# ML estimates for real and hypothetical materials (not calculations)

Within ML-HSE06, NaSc3Se4 (No. 166) is found to have a predicted band gap of 0.00 eV.

crystalline TiZrC2/a-HfO2, with 2 interfacial O atoms per nm² was studied in ML-r2SCAN (remark: a learned potential made the glass), where its unrelaxed work of separation equals 3.87 J/m².